Q: What does ML-HSE06+SOC give for Al0.4375Ga0.5625As/In0.4375Al0.4375Ga0.125P on GaP(001) (remark: this method failed a lab check)?
A: The electron barrier from the first layer into the second is -0.22 eV.